- hexagonal Ta2AlB (P63/mmc, no. 194): ML-r2SCAN vibrational free energy (50 K) 54.8 meV/atom
- GaAu2Al2 (P4/nmm): ML-r2SCAN vibrational free energy (200 K) -0.7 meV/atom